Compound & Space group & System & Functional & Remark & (1+/0) thermodynamic transition level above the valence band edge [eV] \\
\hline
CaCu$_{2}$O$_{4}$ & No. 88 & H$_{\mathrm{i}}$ & ML-r2SCAN with HSE06 band edges & further charges may be stable & 1.9 \\
SbAsO4 & P21/m & Te on Sb's site & ML-DD-RSH-CAM & further charges may be stable & 3.6 \\
Ga$_{2}$TeS$_{2}$ & No. 109 & Cl$_{\mathrm{S}}$ & ML-HSE06 & further charges may be stable & 2.0 \\
GeS$_{2}$ & No. 122 & Cl$_{\mathrm{S}}$ & ML-r2SCAN with HSE06 band edges & further charges may be stable & 2.1 \\
PtS & No. 131 & Cl$_{\mathrm{S}}$ & ML-r2SCAN with HSE06 band edges & further charges may be stable & 1.6 \\
Zn$_{7}$As$_{10}$ & No. 43 & S$_{\mathrm{As}}$ & ML-HSE06 & further charges may be stable & 1.4 \\
BaSiS$_{3}$ & No. 62 & Si$_{\mathrm{i}}$ & ML-r2SCAN with HSE06 band edges & further charges may be stable & 1.9 \\
Cu2WS4 & I-42m & Mg on Cu's site & ML-r2SCAN+rVV10 with HSE06 band edges & further charges may be stable & 1.5 \\
SiC & No. 186 & B$_{\mathrm{C}}$ & ML-HSE06 & further charges may be stable & 0.1 \\
In$_{3}$AlP$_{4}$ & No. 215 & Si$_{\mathrm{Al}}$ & ML-HSE06 & further charges may be stable & 2.0 \\
Mg$_{3}$HgO$_{4}$ & No. 65 & La$_{\mathrm{Hg}}$ & ML-HSE06 & further charges may be stable & 2.1 \\
SrCa5O6 & C2/m & Tm on Ca's site & ML-r2SCAN with HSE06 band edges & further charges may be stable; 4f levels left out & 5.2 \\
Na$_{6}$CaTa$_{2}$S$_{2}$O$_{15}$ & No. 225 & H$_{\mathrm{i}}$ & ML-r2SCAN with HSE06 band edges & further charges may be stable & 3.7 \\
BaTe & No. 225 & I$_{\mathrm{Te}}$ & ML-HSE06 & further charges may be stable & 2.3 \\
BaGeSiS4 & P21/m & Pm on Ge's site & ML-r2SCAN+rVV10 with HSE06 band edges & further charges may be stable; 4f levels left out & 2.8 \\
Mg$_{2}$GeS$_{4}$ & No. 62 & As$_{\mathrm{Ge}}$ & ML-HSE06 & further charges may be stable & 2.1 \\
WMoO$_{6}$ & No. 5 & O$_{\mathrm{i}}$ & ML-r2SCAN with HSE06 band edges & further charges may be stable & 1.8 \\
BeSiAs$_{2}$ & No. 122 & Si$_{\mathrm{Be}}$ & ML-DD-RSH-CAM & further charges may be stable & 1.5 \\
In$_{2}$AsP & No. 160 & As$_{\mathrm{i}}$ & ML-r2SCAN+rVV10 with HSE06 band edges & further charges may be stable & 0.6 \\
ScGa$_{35}$N$_{36}$ & No. 6 & Sc$_{\mathrm{N}}$ & ML-r2SCAN with HSE06 band edges & further charges may be stable & 2.5 \\
Zn4V2O9 & P21 & interstitial O & ML-r2SCAN with HSE06 band edges & further charges may be stable & 0.9 \\
Hf2ON2 & I4/mmm & C on N's site & ML-r2SCAN with HSE06 band edges & further charges may be stable & 0.4 \\
TiSnO$_{4}$ & No. 8 & W$_{\mathrm{Sn}}$ & ML-HSE06 & further charges may be stable & 3.3 \\
Al$_{7}$BAs$_{8}$ & No. 8 & B$_{\mathrm{Al}}$ & ML-r2SCAN with HSE06 band edges & further charges may be stable & 0.0 \\